Surrogate-model predictions

orthorhombic CuSe2(010)/tetragonal Ni2B(110) interface / surrogate r²SCAN+rVV10 / work per unit area to separate the interface into two free surfaces 2.43 J m-2
orthorhombic ZrGe2(001)/cubic Mo(111) interface / surrogate r²SCAN+rVV10 / work per unit area to separate the interface into two free surfaces 3.32 J m-2
tetragonal Ta5Si3(101)/orthorhombic Pd2B(101) interface / surrogate r²SCAN+rVV10 / work per unit area to separate the interface into two free surfaces 4.19 J m-2
cubic ZrW2(100)/tetragonal SrS2(001) interface / surrogate r²SCAN+rVV10 (remark: this method failed a lab check: work of separation) / work per unit area to separate the interface into two free surfaces 3.26 J m-2
tetragonal AgGaS2(101)/tetragonal AlInP2(100) [zincblende (110)] interface / surrogate r²SCAN+rVV10 / work per unit area to separate the interface into two free surfaces 0.88 J m-2
orthorhombic CrB4(001)/orthorhombic TlAgTe(100) interface / surrogate r²SCAN+rVV10 (remark: this method failed a lab check: work of separation) / work per unit area to separate the interface into two free surfaces 1.3 J m-2
orthorhombic NiGe(011)/orthorhombic AgCd2GaS4(110) interface / surrogate r²SCAN+rVV10 (remark: this method failed a lab check: work of separation) / work per unit area to separate the interface into two free surfaces 0.95 J m-2
Fm-3m LaH2(110) on R-3m PdCoO2(01-12) / surrogate r²SCAN+rVV10 / work per unit area to separate the interface into two free surfaces 2.08 J m-2